Estimates for ideal, clean interfaces

compound, functional, remark, work of separation [J/m²]
P6/mmm CoSn(10-10) on I-4 ZnGa2S4(100), surrogate r2SCAN+rVV10, this method failed a lab check: work of separation, 1.11
film of Nb2B3(111) [Cmcm] on Ca(111) [Fm-3m], surrogate r2SCAN+rVV10, -, 2.28
Pm-3m TiRe(110) on R-3m Bi(0001), surrogate r2SCAN+rVV10, -, 2.18
film of TiSi2(010) [Cmcm] on BaTiF6(11-20) [R-3m], surrogate r2SCAN+rVV10, this method failed a lab check: work of separation, 1.04
film of PaN(111) [Fm-3m] on SrPd5(0001) [P6/mmm], surrogate r2SCAN+rVV10, -, 4.96
P63mc Ru7B3(0001) on Fm-3m Na2O(111), surrogate r2SCAN+rVV10, this method failed a lab check: work of separation, 1.6
film of TaO2(101) [P42/mnm] on ScAl3(111) [Pm-3m], surrogate r2SCAN+rVV10, -, 2.29
film of Cu2SnTe3(101) [Imm2] on Bi4Se3(0001) [R-3m], surrogate r2SCAN+rVV10, -, 0.46
film of ScNiSb(110) [F-43m] on BaZrN2(001) [P4/nmm], surrogate r2SCAN+rVV10, -, 1.2
film of SrMg2Bi2(0001) [P-3m1] on BeO(0001)A [P63mc], surrogate r2SCAN+rVV10, -, 1.52
P4/mmm FePt(100) on C2/c SnNb2O6(100), surrogate r2SCAN+rVV10, this method failed a lab check: work of separation, 1.3
film of ScSi(010) [Cmcm] on MoO2(010) [P21/c], surrogate r2SCAN+rVV10, -, 2.13
film of ZrSiSe(001) [P4/nmm] on IrSi(011) [Pnma], surrogate r2SCAN+rVV10, -, 0.7
film of CdF2(110) [Fm-3m] on MgS(100) [Fm-3m], surrogate r2SCAN+rVV10, -, 1.31
film of NdNbO4(010) [C2/c] on HfO2(101) [P42/nmc], surrogate r2SCAN+rVV10, -, 1.57
film of AgAlTe2(103) [I-42d] on RbLaO2(0001) [R-3m], surrogate r2SCAN+rVV10, -, 0.36
film of Mo2N(101) [I41/amd] on TiRe(100) [Pm-3m], surrogate r2SCAN+rVV10, -, 6.46
R-3c Ti2O3(0001) on Im-3m V(110), surrogate r2SCAN+rVV10, -, 2.79
Pm-3m NbRh3(100) on P-3m1 Co2AlSi2(01-11), surrogate r2SCAN+rVV10, -, 4.89
K-terminated KMgF3(001) (cubic perovskite type) covered by Ga(010), surrogate r2SCAN+rVV10, this method failed a lab check: a work of adhesion's change between two substrates, 0.3
film of TiAl(001) [P4/mmm] on ZnSnF6(01-12) [R-3], surrogate r2SCAN+rVV10, this method failed a lab check: work of separation, 3.46
film of ErMg(111) [Pm-3m] on Au(111) [Fm-3m], surrogate r2SCAN+rVV10, -, 3.27
Fm-3m CaF2(110) on Fm-3m KH(110), surrogate r2SCAN+rVV10, -, 0.97
film of WB(001) [I41/amd] on NaCl(100) [Fm-3m], surrogate r2SCAN+rVV10, this method failed a lab check: work of separation, 0.37